# Learned estimates of DFT results for known or invented materials (not first-principles results)

Q: What does ML-r²SCAN shifted to the HSE06 gap+SOC give for KNaTeCl6 (P312)?
A: The estimated absorption onset relative to the band gap is 0.021 eV.

Task: estimate the ML-r²SCAN shifted to the HSE06 gap result for ZnAlPSe (R3m).
Answer: estimated absorption onset relative to the band gap 0.372 eV